Estimates for ideal, clean interfaces

compound; method; remark; ideal work of separation [J m-2]
Fd-3m HfMo2(111) on Fd-3m Si(111); ML-estimated r²SCAN+rVV10; this method failed a lab check: work of separation; 3.94
iridium (100) (Fm3̄m)/erbium antimonide (100) (Fm3̄m); ML-estimated r²SCAN+rVV10; -; 3.35
copper(I) chloride (110) (F4̄3m)/manganese telluride (101̄2) (P6₃/mmc); ML-estimated r²SCAN+rVV10; -; 0.43
Ta₃B₂ (100) (P4/mbm)/nickel antimonide (101̄0) (P6₃/mmc); ML-estimated r²SCAN+rVV10; -; 3.05
hafnium dihydride (101) (I4/mmm)/strontium carbonate (100) (Pnma); ML-estimated r²SCAN+rVV10; this method failed a lab check: work of separation; 0.85
cobalt (100) (Fm3̄m)/Nb₃Au (100) (Pm3̄n); ML-estimated r²SCAN+rVV10; -; 4.01
Ta₂Se (001) (P4/nmm)/holmium (101̄1) (P6₃/mmc); ML-estimated r²SCAN+rVV10; -; 1.64
ruthenium diphosphide (101) (Pnnm)/lanthanum lutetium oxide (100) (Pnma); ML-estimated r²SCAN+rVV10; -; 1.35
Cmcm HfGe2(021) on I4/mcm SrS2(112); ML-estimated r²SCAN+rVV10; this method failed a lab check: work of separation; 0.97
I4/mmm WSi2(110) on Fm-3m Rb2Te(111); ML-estimated r²SCAN+rVV10; this method failed a lab check: work of separation; 0.59
PrMg (100) (Pm3̄m)/ZrRu (100) (Pm3̄m); ML-estimated r²SCAN+rVV10; -; 3.59
tantalum arsenide (001) (I4₁md)/Co₂FeAl (100) (Fm3̄m); ML-estimated r²SCAN+rVV10; -; 2.78
indium (110) (I4/mmm)/molybdenum diselenide (0001) (P6₃/mmc); ML-estimated r²SCAN+rVV10; this method failed a lab check: work of separation; 0.41
Ta₃Al₂C (110) (P4₁32)/thorium (110) (Fm3̄m); ML-estimated r²SCAN+rVV10; -; 3.45
ZrIr₃ (111) (Pm3̄m)/zirconium (0001) (P6₃/mmc); ML-estimated r²SCAN+rVV10; -; 5.16
magnesium silicon arsenide (100) (I4̄2d)/indium phosphide (110) (F4̄3m); ML-estimated r²SCAN+rVV10; -; 1.02